Rough figures, taken from calculations and perturbed at random

Ge (Fd-3m), As migration by the interstitial mechanism, diamond-cubic, charge 0, unpaired electrons: 1 by approximate HSE06 → energy barrier for three-dimensional migration 0.01 eV
diamond cubic silicon, As–As defect pair (As_{Si}–As_{Si}) by approximate HSE06 → E_b (positive means attraction) for neutral defects 0.21 eV
ordered Hf0.5Zr0.5O2 (Pc), Sc–Ga defect pair (Sc_{Hf}–Ga_{Hf}), ordered alloy structure by approximate HSE06 (remark: the host may rearrange around Ga_Hf–Sc_Hf(0)) → E_b (positive means attraction) for neutral defects 1.34 eV
beta-gallium(III) oxide (C2/m), vacancy–In defect pair (V_{Ga}–In_{Ga}) by approximate HSE06 (remark: In_Ga–v_Ga can rearrange into a lower defect) → double acceptor level (−1/−2) below E_c 2.22 eV
c-boron nitride, Mg–C defect pair (Mg_{B}–C_{B}) by approximate HSE06 → transition level (0/−2) above E_v 5.67 eV
hexagonal lanthana, migration of the Mo interstitial, +6 charge state by approximate r2SCAN → migration barrier in the (0 0 1) plane 1.49 eV
cubic gallium(III) arsenide, H–S defect pair (H_{i}–S_{As}) by approximate HSE06 → E_b (positive means attraction) for Fermi energy at mid-gap 0.65 eV
4H-silicon carbide, F–S defect pair (F_{i}–S_{C}) by approximate HSE06 → E_b (positive means attraction) for Fermi energy at the valence band edge -0.39 eV
baddeleyite (zirconium dioxide), Y–Cl defect pair (Y_{Zr}–Cl_{O}) by approximate HSE06 (remark: the host may rearrange around Cl_O–Y_Zr(+2)) → transition level (+2/0) above E_v 0.58 eV
rhombohedral LaAlO3 (R-3c), N on O's site by approximate HSE06 → transition level (+3/0) above E_v 1.31 eV
zinc-blende SiGe (F-43m), Sn on Ge's site next to a vacancy of Si, an ordered alloy by approximate HSE06 (remark: Sn_Ge(0) can rearrange into a lower defect) → E_b (positive means attraction) for Fermi energy at the conduction band edge 1.02 eV
bixbyite In2O3 (Ia-3), Mg on In's site next to interstitial F by approximate HSE06 (remark: Mg_In–F_i(0) can rearrange into a lower defect; Mg_In–F_i can rearrange into a lower defect; the host may rearrange around Mg_In(+1); F_i(+1) can rearrange into a lower defect; F_i can rearrange into a lower defect) → E_b (positive means attraction) for Fermi level at the host's own trapped hole's level 0.21 eV
ferroelectric orthorhombic hafnia, Zr–Sr defect pair (Zr_{Hf}–Sr_{Hf}) by approximate HSE06 → E_b (positive means attraction) for Sr_{Hf}^{-2} + Zr_{Hf}^{0} ⇌ (Sr_{Hf}-Zr_{Hf})^{-2} 0.16 eV
GaP (F-43m), Al migration by the interstitial mechanism, zinc-blende, charge +3 by approximate r2SCAN → energy barrier for three-dimensional migration 1.04 eV
wurtzite GaN (P63mc), Mg on Ga's site next to Sn on Ga's site by approximate HSE06 → E_b (positive means attraction) for Mg_{Ga}^{-1} + Sn_{Ga}^{+1} ⇌ (Mg_{Ga}-Sn_{Ga})^{0} 0.19 eV
alpha-Al2O3 (R-3c), Si on Al's site next to a vacancy of Al by approximate HSE06 (remark: Si_Al–v_Al(-4) may not be converged; Si_Al–v_Al can rearrange into a lower defect; some electrons of Si_Al(-3) may be the host's own; v_Al can rearrange into a lower defect) → E_b (positive means attraction) for Fermi energy at the conduction band edge -1.03 eV
bcc tantalum metal, V_{Ta}-mediated Ru_{Ta} diffusion by approximate r2SCAN → energy barrier for three-dimensional migration 2.55 eV
disilicon dinitride oxide (Si2N2O) (Cmc21), H–P defect pair (H_{i}–P_{Si}) by approximate HSE06 → E_b (positive means attraction) for neutral defects 3.44 eV
w-aluminum nitride, Hf–Ge defect pair (Hf_{Al}–Ge_{Al}) by approximate HSE06 → E_b (positive means attraction) for Ge_{Al}^{-1} + Hf_{Al}^{+1} ⇌ (Ge_{Al}-Hf_{Al})^{0} 1.09 eV
zinc blende indium(III) phosphide, S–C defect pair (S_{P}–C_{P}) by approximate HSE06 → E_b (positive means attraction) for C_{P}^{-1} + S_{P}^{+1} ⇌ (C_{P}-S_{P})^{0} 0.34 eV
cubic diamond (carbon), Be–B defect pair (Be_{C}–B_{C}) by approximate HSE06 → E_b (positive means attraction) for B_{C}^{-1} + Be_{C}^{0} ⇌ (B_{C}-Be_{C})^{-1} 1.91 eV
CuAu-I ordered In0.5Ga0.5As (P-4m2), vacancy–Te defect pair (V_{In}–Te_{As}), ordered alloy structure by approximate HSE06 → double acceptor level (−1/−2) above E_v 0.49 eV
beta-Si3N4 (P63/m), O on N's site next to a vacancy of N by approximate HSE06 (remark: O_N–v_N(-2) has rearranged away from the named sites; the host may rearrange around O_N(-1)) → E_b (positive means attraction) for O_{N}^{-1} + V_{N}^{-1} ⇌ (O_{N}-V_{N})^{-2} 1.18 eV
LiTaO3 (R3c), Be migration by the interstitial mechanism, rhombohedral, charge +2 by approximate r2SCAN → migration barrier in the (0 0 1) plane 0.75 eV
InGaZnO4 (P2/m), Sb migration by the interstitial mechanism, ordered crystalline, charge +5 by approximate HSE06 (remark: In r2SCAN a form with the displaced host atom further from the guest, or the host further rearranged, lies up to 0.8 eV below the lowest compact form; The lowest form's or the saddle's largest moves, in the smaller cell and then in HSE06, add up to over 0.8 Å, so HSE06's value is less sure) → migration barrier along [0 1 0] 2.16 eV
hexagonal germania, vacancy–N defect pair (V_{O}–N_{O}) by approximate HSE06 (remark: N_O–v_O(+1) has rearranged away from the named sites) → E_b (positive means attraction) for Fermi energy at mid-gap 1.92 eV
α-quartz silicon dioxide (P3221), Zr–C defect pair (Zr_{Si}–C_{Si}) by approximate HSE06 → E_b (positive means attraction) for C_{Si}^{+1} + Zr_{Si}^{0} ⇌ (C_{Si}-Zr_{Si})^{+1} 1.28 eV
wurtzite zinc(II) oxide, S–N defect pair (S_{O}–N_{O}) by approximate HSE06 (remark: N_O–S_O can rearrange into a lower defect) → E_b (positive means attraction) for neutral defects 0.15 eV
fcc iridium, migration of the O interstitial by approximate r2SCAN → energy barrier for three-dimensional migration 2.68 eV
2H-molybdenum disulphide, Re–N defect pair (Re_{Mo}–N_{S}) by approximate HSE06 (remark: the donor level of Re_Mo is probably too deep) → E_b (positive means attraction) for N_{S}^{-1} + Re_{Mo}^{+1} ⇌ (N_{S}-Re_{Mo})^{0} 0.66 eV